ML-r²SCAN predicts that Ba$_{0.55}$Hf$_{0.41}$Sc$_{0.04}$O$_{1.43}$ glass (remark: a learned potential made the glass) has a static dielectric constant of 15.4.
ML-r²SCAN predicts that Pd$_{3}$SiSe$_{4}$ (P$\bar{4}$3m, No. 215) has a shear modulus of 11.1 GPa.
ML-r²SCAN, quasi-harmonic to first order gives GaTi3N2 (P63/mmc) a mean linear thermal expansion at 300 K by r2SCAN of 8.0 10⁻⁶/K.
ML-HSE gives Sr3Pb2O8 (R-3m) a predicted band gap of 2.15 eV.